# Properties predicted by machine learning for materials that may not exist (not first-principles results)

Crystal  Method  Remark  Reversible work per unit area to separate the interface into two free surfaces [J/m^2]
CuAu(101) on a Sn-ended strontium stannate (010) (orthorhombic perovskite type) substrate  ML-r²SCAN+rVV10  this method failed a lab check  1.43
tantalum(110) on a lanthanum indate (001) (orthorhombic perovskite type) substrate  ML-r²SCAN+rVV10  this method failed a lab check  3.34
tantalum(110) on a boron nitride (110) (zinc blende structure) substrate  ML-r²SCAN+rVV10  this method failed a lab check  2.96
cadmium(0001) on a zirconium nitride (110) (rock salt type) substrate  ML-r²SCAN+rVV10  this method failed a lab check  1.95